Estimates, from a fitted model

Columns: ML-estimated forbidden gap [eV]; ML-estimated formation enthalpy [eV/atom]
Y$_2$Na$_{0.3}$S$_{0.05}$O$_{2.87}$, 5.8 -3.71
indium gallium copper telluride (In$_{0.84}$Ga$_{0.16}$CuTe$_2$), 1.0 -0.33
cesium rubidium aluminum oxide (Cs$_{0.97}$Rb$_{0.03}$AlO$_2$), 6.3 -2.88
indium zinc tantalum oxide (In$_{0.998}$Zn$_{0.002}$TaO$_4$), 4.6 -2.66
rubidium phosphide (Rb$_3$P), 0.9 -0.34
cerium ruthenium oxide (Ce$_3$RuO$_7$) (No. 63), 1.3 -3.11
rubidium zinc selenide (Rb$_2$Zn$_3$Se$_4$) (No. 72), 3.1 -1.09
MgSrSO, 4.2 -2.56
barium tin sulfide (Ba$_{0.65}$Sn$_{0.35}$S), 2.3 -1.74
Ba2Ni0.8Cu0.2IO2, 1.9 -2.25
Ag2Ga2GeSe6, 2.0 -0.49
Eu$_3$Bi$_{3.96}$Sb$_{0.04}$S$_9$, 1.1 -1.19
AgSb$_{0.8}$Lu$_{0.2}$S$_2$, 1.6 -0.46
Ba2NdTaO6, 4.4 -3.42
SbClS, 2.3 -0.62
BaRbAsSe$_4$ (No. 62), 2.0 -1.10